| Compound | Space group | System | Theory | Remark | Donor level (+1/0) above Ev [eV] |
|---|---|---|---|---|---|
| tetragonal MgB₂C₂ | #140 | C_B defect | ML-HSE | further charges may be stable | 1.38 |
| monoclinic NaSi | #15 | Ga_Si defect | ML-HSE | further charges may be stable | 0.31 |
| tetragonal BaWO₄ | #88 | Sm_Ba defect | ML-HSE | further charges may be stable; 4f levels left out | 5.18 |
| CaS | Fm-3m | La on Ca's site | ML-r2SCAN with HSE06 band edges | further charges may be stable | 3.38 |
| hexagonal perovskite Ba₃MgSb₂O₉ | - | Cl_O defect | ML-r2SCAN with HSE06 band edges | further charges may be stable | 3.97 |
| hexagonal La₃CuGeSe₇ | #173 | Sb_Ge defect | ML-r2SCAN+rVV10 with HSE06 band edges | further charges may be stable | 1.21 |
| triclinic ZnCd₃Se₄ | #1 | Znᵢ defect | ML-r2SCAN+rVV10 with HSE06 band edges | further charges may be stable | 1.71 |
| Ti2N2O | Cmc21 | N on O's site | ML-HSE | further charges may be stable | 0.37 |
| orthorhombic Na₂O | #62 | Te_O defect | ML-r2SCAN with HSE06 band edges | further charges may be stable | 0.78 |
| Y2O3 | Ia-3 | C on O's site | ML-DD-RSH-CAM | further charges may be stable | 4.13 |
| PbSn2O6 | C2/m | H on O's site | ML-HSE | further charges may be stable | 1.84 |
| orthorhombic RuTe₂ | #58 | I_Te defect | ML-r2SCAN with HSE06 band edges | further charges may be stable | 0.67 |
| KNa2VO4 | I-42m | O vacancy | ML-r2SCAN+rVV10 with HSE06 band edges | further charges may be stable | 3.34 |
| Mg2GaSbN4 | Pmn21 | interstitial H | ML-r2SCAN with HSE06 band edges | further charges may be stable | 2.59 |
| monoclinic CaLaAgTe₃ | #11 | La_Ca defect | ML-HSE | further charges may be stable | 1.20 |
| triclinic SrCa₆VO₉F₇ | #1 | Sr_F defect | ML-HSE | further charges may be stable | 2.35 |